Machine-learning estimates, not calculations

ML-predicted r2SCAN+rVV10 run on Cr(110) on NbSi2(11−21) (C40 structure) (remark: this method has passed no lab check, and failed one on pairs that react) finished: ideal work of separation = 4.02 J/m^2
ML-predicted r2SCAN+rVV10 run on cubic LaSn3(111) on top of monoclinic TaAs2(20-1) finished: ideal work of separation = 1.6 J/m^2
ML-predicted r2SCAN+rVV10 run on K(110) bonded to ZrC(110) (rock salt type) (remark: this method has passed no lab check, and failed one on pairs that react) finished: ideal work of separation = 0.97 J/m^2
ML-predicted r2SCAN+rVV10 run on P4/nmm LaSF(001) on P212121 KAs(001) finished: ideal work of separation = 0.42 J/m^2